formula; space group; case; theory; surface energy per unit area [J m⁻²]
BeZnTe2; I-42d; (102) surface plane; ML-r2SCAN+rVV10; 0.52
Sm2Ru2Cd; P4/mbm; (211) surface; ML-r2SCAN meta-GGA; 1.14
VIrFe4; F-43m; (111) surface; ML-r2SCAN meta-GGA; 2.53
Pt3CTe; Pm; (10-1) surface plane; ML-r2SCAN+rVV10; 0.76
Mo3B2Se9; P-62m; (0001) surface plane; ML-r2SCAN+rVV10; 0.16
Sc6Pd2In; Immm; (100) surface; ML-r2SCAN meta-GGA; 1.36
LaFeBe4; P6/mmm; (10-12) surface; ML-DFT (PBEsol); 1.65
HfTa5N3; Cm; (010) surface plane; ML-r2SCAN meta-GGA; 2.83